crystal, space group, method, hole effective mass along the c axis [m0]
Ba3Fe2TiTe8, #40, ML-r2SCAN+U, 1.8